# Estimates from a network trained on simulations for known or invented materials

With ML-DFT-HSE06, we obtain for a (10-12) slab of SrPtTeSe6 (space group P-31c, No. 163) (from the bulk band edges) an ionisation energy of 5.8 eV.
With ML-DFT-HSE06, we obtain for a (11-1) slab of ZnWO4 (space group P2/c, No. 13) (from the bulk band edges) an ionisation energy of 8.8 eV.
Calculations on the (20-1) surface of Ca2PdWO6 (space group P21/c) (from the bulk band edges) with ML-DFT-r2SCAN yield an ionisation energy of 4.6 eV.
With ML-DFT-HSE06, we obtain for a (0001) slab of AgAsSeO6 (space group P312, No. 149) (from the bulk band edges) an ionisation energy of 5.9 eV.
With ML-r²SCAN+rVV10, we obtain for a (20-1) slab of Ca3AsN (space group C2/m, No. 12) (from the bulk band edges) an ionisation energy of 2.9 eV.
With ML-r²SCAN+rVV10, we obtain for a (10-14) slab of BYTe3 (space group R-3, No. 148) (from the bulk band edges) an ionisation energy of 5.5 eV.
With ML-DFT-HSE06, we obtain for a (1-20) slab of Li9La2YAs6 (space group P-1, No. 2) (from the bulk band edges) an ionisation energy of 3.8 eV.
Calculations on a (100) slab of SrMgSbF (space group P4/nmm, No. 129) (from the bulk band edges) with ML-DFT-r2SCAN yield an ionisation energy of 3.9 eV.
With ML-DFT-r2SCAN, we obtain for a (001) slab of In2SiTe (space group I-42d, No. 122) (from the bulk band edges) an ionisation energy of 4.7 eV.
Calculations on the (101) surface of BiPS4 (space group I41/acd) (from the bulk band edges) with ML-DFT-HSE06 yield an ionisation energy of 6.6 eV.
Calculations on a (131) slab of Rb2InBr5 (space group C2/m, No. 12) (from the bulk band edges) with ML-DFT-HSE06 yield an ionisation energy of 7.3 eV.
Calculations on the (212) surface of BaAuF5 (space group P-1) (from the bulk band edges) with ML-DFT-HSE06 yield an ionisation energy of 9.2 eV.